Surrogate-model predictions

ML-HSE06 run on wurtzite AlN, complex of indium substituting for aluminum and strontium replacing an aluminum atom (remark: shallow levels aren't counted) finished: transition level above valence band (0/-1) = 1.26 eV
ML-predicted HSE06 run on 4H-SiC [P63mc], nearest-neighbour pair of O substituting for C and one S atom in place of a host Si atom (remark: shallow levels aren't counted) finished: thermodynamic charge transition level (+2/+1) from the valence band = 2.06 eV
surrogate HSE06 run on Hf0.5Zr0.5O2 in hafnia's polar orthorhombic form, with Hf and Zr in alternate (001) planes, H_i-K_i pair (remark: shallow levels aren't counted) finished: (+2/0) level measured from the valence band maximum = 3.75 eV
ML-predicted HSE06 run on antiferrodistortive SrTiO3, B on Sr's site next to interstitial Ni (remark: shallow levels aren't counted) finished: +1/-1 ionization level above the VBM = 3.11 eV
ML-estimated HSE06 run on bulk 2H-WSe2, extra Mn atom between lattice sites immediately neighbouring a single Te atom replacing Se (remark: shallow levels aren't counted) finished: +1/0 level, VBM-referenced = 1.3 eV
ML-HSE06 run on ferroelectric orthorhombic HfO2, substitutional Re on the Hf site and an interstitial Be atom side by side (remark: shallow levels aren't counted) finished: 0/-1 level, VBM-referenced = 4.48 eV
surrogate HSE06 run on ZB GaAs, complex of substitutional phosphorus on the gallium sublattice and a fluorine interstitial (remark: shallow levels aren't counted) finished: transition level above valence band (+1/-1) = 1.12 eV
ML-predicted HSE06 run on rock-salt MgO, B on Mg's site next to Hf on Mg's site (remark: shallow levels aren't counted) finished: E(+1/0) − E_VBM = 5.48 eV
surrogate HSE06 run on diamond cubic Si [Fd-3m], V_Si-C_i complex (remark: shallow levels aren't counted) finished: +1/0 ionization level above the VBM = 0.27 eV
ML-predicted HSE06 run on diamond, complex of Pt at a site normally held by C and interstitial H at nearest-neighbour separation (remark: shallow levels aren't counted) finished: thermodynamic charge transition level (-1/-2) from the valence band = 5.07 eV
ML-predicted HSE06 run on zinc-blende GaP, nearest-neighbor pair of a chlorine atom at an interstitial site and a zinc atom occupying a gallium site (remark: shallow levels aren't counted) finished: ε(-1/-2) above the valence band maximum = 1.61 eV
ML-estimated HSE06 run on α-quartz SiO2, substitutional Ge on the Si sublattice next to a Zn_Si substitution (remark: shallow levels aren't counted) finished: E(-1/-2) − E_VBM = 2.82 eV
ML-predicted HSE06 run on bixbyite Sc2O3, In atom occupying a Sc site paired with Si substituting for Sc (remark: shallow levels aren't counted) finished: +2/+1 charge-state transition energy above the VBM = 0.26 eV
ML-HSE06 run on β-Si3N4, V_N-V_N complex (remark: shallow levels aren't counted) finished: -3/-4 thermodynamic level (from VBM) = 5.7 eV
surrogate HSE06 run on α-quartz GeO2, Hf on Ge's site next to Mg on Ge's site (remark: shallow levels aren't counted) finished: transition level for -1/-2 relative to the VBM = 3.2 eV
ML-predicted HSE06 run on hexagonal La2O3 [P-3m1], Cu at an interstitial site with C on the O sublattice as its nearest neighbour (remark: shallow levels aren't counted) finished: transition level for 0/-1 relative to the VBM = 3.32 eV
ML-HSE06 run on bixbyite In2O3, N replacing an O atom paired with interstitial Cr (remark: shallow levels aren't counted) finished: ε(+2/+1) referenced to the valence band edge = 1.78 eV
surrogate HSE06 run on beta-Ga2O3 [C2/m], complex of a Cu_Ga substitution and S at an O site (remark: shallow levels aren't counted) finished: thermodynamic +4/+2 level above the valence band = 1.58 eV
surrogate HSE06 run on wurtzite BeO, Ga on Be's site next to Na on Be's site (remark: shallow levels aren't counted) finished: (-2/-4) level measured from the valence band maximum = 9.48 eV
ML-HSE06 run on θ-Al2O3, single F atom replacing O next to the P_Al substitutional defect (remark: shallow levels aren't counted) finished: ε(+3/+1) − E_V = 3.32 eV
ML-predicted HSE06 run on h-BN [P63/mmc], first-neighbour pair formed by Ni at a site normally held by B and Si at a site normally held by B (remark: shallow levels aren't counted) finished: thermodynamic -2/-3 level above the valence band = 5.46 eV
ML-estimated HSE06 run on monoclinic ZrO2 [P21/c], phosphorus replacing a zirconium atom next to interstitial sodium (remark: shallow levels aren't counted) finished: ε(0/-2) referenced to the valence band edge = 4.55 eV
ML-estimated HSE06 run on wurtzite GaN [P63mc], substitutional Ta on the Ga sublattice beside As in place of one N atom (remark: shallow levels aren't counted) finished: thermodynamic charge transition level (+2/+1) from the valence band = 2.38 eV
ML-HSE06 run on CaF2 [Fm-3m], complex of Sb at a site normally held by Ca and Br on the F sublattice at nearest-neighbour separation (remark: shallow levels aren't counted) finished: position of the +1/-1 level above the VBM = 6.45 eV